ML-DFT (r2SCAN) gives LuY(BO$_3$)$_2$ [P$\bar{1}$, #2] a T$_{Debye}$ of 504 K.